A fitted model's guesses for materials that may not exist (not simulated directly):

According to ML-DFT-r2SCAN, Sn3Ni2 (No. 194) has a G-modulus of 48.3 GPa.

At the ML-r²SCAN+rVV10 level, amorphous Hf43La27B18Sb12 oxide (remark: a learned potential made the glass) shows an energy of formation of -3.30 eV atom⁻¹.

According to an ML model of a learned potential, a-Ge21Y14.2Ti3.1O46.3N15.4 has a dens. of 4.54 g/cm³.

At the ML-r²SCAN+rVV10 with HSE06 band edges level, aluminum(001) on top of lithium tantalate (11−20) shows an n-SBH of 0.74 eV.